compound	symmetry	system	method	remark	result
Nd2ReFe3Sc2	Pn-3m	(321) surface	ML-r²SCAN	-	surface energy 1.2 J/m²
ZnS	R$\bar{3}$	point defect H$_{i}$	ML-r2SCAN with HSE06 band edges	further charges may be stable	transition level above valence band (+1/0) 2.2 eV
BeMgTe$_{2}$	Cm	-	ML-r2SCAN+rVV10	without LO-TO splitting	highest zone-center phonon frequency 454 cm⁻¹
Al$_{0.375}$Ga$_{0.625}$As/Ge heterostructure on GaAs(001)	-	-	ML-HSE06+SOC	this method failed a lab check	hole barrier from the first layer into the second -0.8 eV
amorphous Sb$_{19}$Te$_{57}$S$_{24}$	-	-	ML-r2SCAN+rVV10	a learned potential made the glass	density 5.2 g/cm³
Ga$_{2}$MgSiO$_{6}$	Cmcm	-	ML-r²SCAN	-	electronic permittivity by r2SCAN 3.1
amorphous 80.2Nb$_{2}$O$_{5}$·19.8GeO$_{2}$	-	-	ML-r²SCAN	a learned potential made the glass	static dielectric constant 21
As2 Ba1 Cu1 Rh1	P4/nmm	-	ML-HSE	-	estimated band gap 0.0 eV
Al1 Pt2 Sm10 Zn7	P4/mmm	(001) facet	ML-r²SCAN	-	surface energy 1.2 J/m²
amorphous Si65Fe35 at 2.911 g/cm³	-	-	ML-r2SCAN+rVV10	a learned potential made the glass	Young's modulus 212 GPa
film of RbLuS$_{2}$(10$\bar{1}$4) on RuTe$_{2}$(100)	-	-	ML-r2SCAN+rVV10	this method failed a lab check	work of separation 0.5 J/m²
Sr$_{3}$Ca$_{3}$GeWO$_{11}$	P6$_{3}$	-	ML-r2SCAN0	without LO-TO splitting	highest zone-center phonon frequency 872 cm⁻¹
Pt(001) on a LaInO$_{3}$(100) (orthorhombic perovskite structure) substrate	-	-	ML-r2SCAN+rVV10	this method failed a lab check	work of separation 1.9 J/m²
Cr$_{6}$V$_{2}$Sc$_{5}$C$_{6}$N$_{6}$	F$\bar{4}$3m	-	ML-r²SCAN	-	estimated band gap 0.0 eV
Ti2NbC3	Pnma	(010) surface	ML-r²SCAN	-	adsorption energy of H by r2SCAN -0.2 eV
Be$_{4}$TeO$_{7}$	F$\bar{4}$3m	-	ML-r²SCAN	-	electronic permittivity by r2SCAN 3.3
Rh$_{3}$Ni$_{10}$Al$_{3}$Mn$_{3}$Hf	I4/mmm	-	ML-HSE	-	estimated band gap 0.0 eV
film of β-Co(100) on K$_{2}$Te(110)	-	-	ML-r2SCAN+rVV10	this method failed a lab check	work of separation 0.9 J/m²
HgZn3Te4	P-43m	Te on Hg's site	ML-HSE	further charges may be stable	transition level above valence band (+1/0) 0.4 eV
PtCoSc$_{2}$C	P4/mmm	-	ML-r²SCAN	-	mean linear thermal expansion at 300 K 8 ppm/K
ordered Mg$_{0.5}$Cd$_{0.5}$O	Pna2$_{1}$	-	ML-r²SCAN	-	static dielectric constant 8
amorphous SiO$_{2}$/HfO$_{2}$ with a mixed-oxide dipole layer (50% Mo, 50% Ge)	-	-	ML-r²SCAN	a learned potential made the glass; this method failed a lab check; the HfO2 is largely crystalline	threshold shift -0.18 V
Ba2InNbO6	Fm-3m	Tb on In's site, in the growth that favours it most	ML-r2SCAN with HSE06 band edges	further charges may be stable	formation energy with Fermi level in mid gap 0.2 eV
MgDy$_{4}$S$_{7}$	Imm2	-	ML-HSE	4f levels left out	estimated band gap 1.4 eV
amorphous Si$_{0.43}$Al$_{0.23}$Sc$_{0.23}$Y$_{0.11}$O$_{0.949}$N$_{0.511}$	-	-	ML-r²SCAN	a learned potential made the glass	formation energy -2.5 eV/atom
GaYO$_{3}$	Pnma	Ga_Y–Y_Ga double antisite, charge: 0	ML-r²SCAN	-	energy to exchange two nearby atoms 2.9 eV
AuIrS2	R-3m	-	ML-r²SCAN	-	electronic permittivity by r2SCAN 11
C32 Ti31 Tm1	Cm	-	ML-r²SCAN	-	shear modulus 182 GPa
BeZn$_{3}$O$_{4}$	Pmn2$_{1}$	point defect Gd$_{Zn}$	ML-r2SCAN with HSE06 band edges	further charges may be stable; 4f levels left out	transition level above valence band (+1/0) 3.5 eV
Re in Mo at 800 K	-	-	ML-r²SCAN	-	free energy of segregation to grain boundaries -0.3 eV
amorphous Si68Ge23Mg9 oxide	-	-	ML-r2SCAN+rVV10	a learned potential made the glass	Young's modulus 63 GPa
amorphous SiO$_{2}$/HfO$_{2}$ with a mixed-oxide dipole layer (50% Gd, 50% Sn)	-	-	ML-r²SCAN	a learned potential made the glass; this method failed a lab check; the HfO2 is largely crystalline	threshold shift -0.23 V